Machine-learning estimates, not calculations

F-43m BeS(100) on Fm-3m CdO(100) / ML-estimated r2SCAN+rVV10 / work of separation: 1.91 J m⁻²
Cmcm TaB(001) deposited on Cmcm CaSO4(001) / ML-estimated r2SCAN+rVV10 (remark: this method failed a lab check: work of separation) / work of separation: 0.84 J m⁻²
P63/mcm Hf5Ge3(10-10) on R32 Ni3S2(01-12) / ML-estimated r2SCAN+rVV10 / work of separation: 3.88 J m⁻²
R-3m Bi(01-12) deposited on P-6m2 WC(10-10) / ML-estimated r2SCAN+rVV10 / work of separation: 1.55 J m⁻²
Pm-3m LuPd(100) on P63/mmc Sr(10-11) / ML-estimated r2SCAN+rVV10 / work of separation: 1.94 J m⁻²
P-3m1 TiSe2(0001) deposited on Fd-3m YIr2(111) / ML-estimated r2SCAN+rVV10 / work of separation: 2.12 J m⁻²
P-421m BaTe3(101) deposited on R-3m Ba2PCl(0001) / ML-estimated r2SCAN+rVV10 / work of separation: 0.47 J m⁻²
Fm-3m TiN(100) deposited on P42/mnm NiF2(110) / ML-estimated r2SCAN+rVV10 (remark: this method failed a lab check: work of separation) / work of separation: 0.92 J m⁻²
Fm-3m Ag(110) on P-3m1 La2O2Se(0001) / ML-estimated r2SCAN+rVV10 (remark: this method failed a lab check: work of separation) / work of separation: 0.73 J m⁻²
Fm-3m Co2MnSi(110) deposited on Pm-3m KMgF3(110) / ML-estimated r2SCAN+rVV10 (remark: this method failed a lab check: work of separation) / work of separation: 0.64 J m⁻²
Fd-3m LaRu2(100) on Pm-3m Ti3AlC(100) / ML-estimated r2SCAN+rVV10 / work of separation: 3.67 J m⁻²
Fm-3m MgO(100) on P42/nmc Zn3P2(001) / ML-estimated r2SCAN+rVV10 / work of separation: 0.48 J m⁻²
I4/mmm SrGa4(112) deposited on Pm-3m LaPd3(110) / ML-estimated r2SCAN+rVV10 / work of separation: 2.64 J m⁻²
P63/mmc Zr2InN(0001) deposited on C2/c Cu6Sn5(110) / ML-estimated r2SCAN+rVV10 / work of separation: 3.29 J m⁻²
R-3 BiI3(01-12) deposited on Immm CsO(010) / ML-estimated r2SCAN+rVV10 / work of separation: 0.55 J m⁻²
Fd-3m LiGa(111) on Pnma BaH2(100) / ML-estimated r2SCAN+rVV10 (remark: this method failed a lab check: work of separation) / work of separation: 0.87 J m⁻²
Fm-3m Co2FeAl(110) deposited on Pm-3m Ni3Si(110) / ML-estimated r2SCAN+rVV10 / work of separation: 4.34 J m⁻²
Pm-3m Sr3SnO(100) deposited on P21/c Pd7Se2(10-1) / ML-estimated r2SCAN+rVV10 / work of separation: 2.42 J m⁻²
P63/mmc WB2(0001) deposited on Pm-3m ScAl3(111) / ML-estimated r2SCAN+rVV10 / work of separation: 4.76 J m⁻²
Pnma CoB(110) deposited on I4/mcm Ta2B(001) / ML-estimated r2SCAN+rVV10 / work of separation: 5.94 J m⁻²
R-3m PtTe(0001) deposited on P63/mmc AuSn(10-10) / ML-estimated r2SCAN+rVV10 / work of separation: 0.72 J m⁻²
CuPd(110)/rutile-type SnO2(101) interface / ML-estimated r2SCAN+rVV10 (remark: this method failed a lab check: a work of adhesion's change between two substrates) / work of separation: 1.78 J m⁻²
I4/mcm Mo5Si3(100) deposited on Cmcm ScSi(010) / ML-estimated r2SCAN+rVV10 / work of separation: 3.01 J m⁻²
P63/mmc Os(0001) deposited on P4132 Nb3Al2C(100) / ML-estimated r2SCAN+rVV10 / work of separation: 4.78 J m⁻²